These calculated values have been blurred a little, so none is exact

{"compound": "hexagonal La2O3", "system": "F_O-O_i pair", "method": "approximate HSE06", "remark": "the host may rearrange around F_O–O_i(-3)", "binding energy of the complex formed via F_O(-1) + O_i(-2) → F_O–O_i(-3) [eV]": 1.13}